# Surrogate-model predictions for known or invented materials (not simulated directly)

[ML-DFT (r2SCAN)] (121)-oriented YZn₂ surface (space group No. 74): γ_surf = 1.24 J/m^2
[ML-r²SCAN+rVV10] Pt₂Se (space group No. 6): ΔH_f = -0.16 eV atom⁻¹
[ML-DFT (r2SCAN)] Ga₂O₅Zn₂ (space group No. 14): isotope-pure κ_ph at T = 300 K, averaged over directions (BTE, r2SCAN) = 6.6 W m-1 K-1
[ML-DFT (r2SCAN)] (110)-oriented Ca₃N₃Tl surface (space group No. 123): work function Φ = 3.31 eV
[ML-HSE06+SOC] junction between GaAsP (P content 87.5%) and AlAsP (P content 68.75%), coherently strained to (110)-oriented Ge (remark: this method failed a lab check): conduction-band offset (AlAs₀.₃₁₂₅P₀.₆₈₇₅ minus GaAs₀.₁₂₅P₀.₈₇₅) = -0.25 eV
[ML-DFT (r2SCAN)] CrIr on amorphous ZrO2 with 4.5 O/nm² between them (remark: a learned potential made the glass): unrelaxed work of adhesion = 2.98 J/m^2
[ML-DFT (r2SCAN)] IrMnZr₂ (space group No. 123), Ir_Mn + Mn_Ir antisite pair, charge: 0: swap energy ΔE_swap for two nearby atoms = 0.20 eV
[ML-r²SCAN+rVV10] non-crystalline HfAlON (30 at.% Hf, 6.6 at.% Al, 50.8 at.% O and 12.7 at.% N) (remark: a learned potential made the glass): formation energy E_f = -3.22 eV atom⁻¹